Task: estimate the ML-DFT-r2SCAN result for La9In19Ag3Pd2 (Cmmm).
Answer: ε_2^inter(1 eV) 41

Q: What does ML-DFT-r2SCAN give for AcOsPO (P4/nmm)?
A: The ε_2^inter(1 eV) is 2.2.

Q: What does ML-DFT-r2SCAN give for Sc3ZrPd (C2/m)?
A: The ε_2^inter(1 eV) is 37.

Q: What does ML-DFT-r2SCAN give for HfAgO2 (R-3m)?
A: The ε_2^inter(1 eV) is 1.1.

Task: estimate the ML-DFT-r2SCAN result for Mg2In3Ir3Ru4 (Pm-3).
Answer: ε_2^inter(1 eV) 30

Task: estimate the ML-DFT-r2SCAN result for Ti6As2S (C2/m).
Answer: ε_2^inter(1 eV) 36

Q: What does ML-DFT-r2SCAN give for Ti3In2Pd (P4/mmm)?
A: The ε_2^inter(1 eV) is 33.

Task: estimate the ML-DFT-r2SCAN result for Mg4Co2AgAu (R-3m).
Answer: ε_2^inter(1 eV) 30

Task: estimate the ML-DFT-r2SCAN result for Pd8ZnP2 (C2/m).
Answer: ε_2^inter(1 eV) 34

Q: What does ML-DFT-r2SCAN give for Ba4InNb3O12 (Im-3m)?
A: The ε_2^inter(1 eV) is 2.6.

Task: estimate the ML-DFT-r2SCAN result for LaPt5Ga2 (Immm).
Answer: ε_2^inter(1 eV) 31

Task: estimate the ML-DFT-r2SCAN result for Ca3Mg2Al7 (R-3m).
Answer: ε_2^inter(1 eV) 38

Task: estimate the ML-DFT-r2SCAN result for Mg3RuAg2Hg3 (Cmmm).
Answer: ε_2^inter(1 eV) 40

Task: estimate the ML-DFT-r2SCAN result for Y3Cd9Cr2 (Immm).
Answer: ε_2^inter(1 eV) 39

Q: What does ML-DFT-r2SCAN give for CrNiRu (P2/m)?
A: The ε_2^inter(1 eV) is 65.

Q: What does ML-DFT-r2SCAN give for In2Ni4Al3 (P-3m1)?
A: The ε_2^inter(1 eV) is 12.

Q: What does ML-DFT-r2SCAN give for Sr2Ag4GeAs3 (P-4m2)?
A: The ε_2^inter(1 eV) is 21.

Q: What does ML-DFT-r2SCAN give for IrPtZn2 (Pmmn)?
A: The ε_2^inter(1 eV) is 26.

Q: What does ML-DFT-r2SCAN give for Y2HfPt3 (Immm)?
A: The ε_2^inter(1 eV) is 27.

Q: What does ML-DFT-r2SCAN give for ScGaIn2 (Pbcn)?
A: The ε_2^inter(1 eV) is 30.

Q: What does ML-DFT-r2SCAN give for Co6NiPt (P-6m2)?
A: The ε_2^inter(1 eV) is 33.

Task: estimate the ML-DFT-r2SCAN result for Ca4Al6Ge2PdAu7 (P2/m).
Answer: ε_2^inter(1 eV) 38

Task: estimate the ML-DFT-r2SCAN result for Co3Ag (Pm-3m).
Answer: ε_2^inter(1 eV) 37

Task: estimate the ML-DFT-r2SCAN result for Hf5Fe6Al (Pmmn).
Answer: ε_2^inter(1 eV) 27